Estimates, from a fitted model

Slide 4: Li8CeSi6O18 at a glance
ML-estimated volume per atom V₀: 10.90 Å³ per atom
Cd<sub>4</sub>Sb<sub>2</sub>O<sub>9</sub> | ML-estimated bulk modulus | 160 GPa
At room temperature the ML-estimated bulk modulus K of Al<sub>1.79</sub>Fe<sub>0.21</sub>O<sub>3</sub> is approximately 209 GPa.
The ML-estimated c lattice parameter shown by tetragonal La<sub>2</sub>S<sub>2</sub>Co<sub>2</sub>O<sub>3</sub> (I4/mmm) is 22.96 Å.